Formula & Space group & Method & C66 [GPa] \\
\hline
tetragonal Ra4BiPO & I4mm & ML-r²SCAN+rVV10 & 20.7 \\